Estimates, from a fitted model

For each compound: ML-estimated bandgap [eV]; ML-estimated average atomic volume [Å³ per atom]; ML-estimated Youngs modulus [GPa]
CsFeO2 (R-3m) is 3.0 18.7 64
KSr4Al3O9 is 5.8 14.8 120
GaAs0.08P0.92 is 2.2 20 130
Sr3CaSi2Se8 (P-3m1) is 2.8 27 48
Pb0.48Ge0.52Se is 0.79 26 38
Br0.9Cl0.1O2 is 3.1 17.1 26
CuGaLa3S7 is 2.5 23 80
P4O5F2 is 6.0 16.5 19
Ge2F2S6 is 2.9 23 23
S3Te5 is 1.2 29 35
TaRbN2O8 is 4.0 14.8 37
Ca0.03Mg1.04Ga1.94O4 (Fd-3m) is 5.3 10.2 230
Ge0.9Ga2Sn0.1Cu2S6 is 2.2 19.8 76
WAgGaS4 is 1.8 21 51
Zn0.21Ba0.79Se is 2.8 31 57
Hf0.97Zr0.03Se2 is 1.2 25 58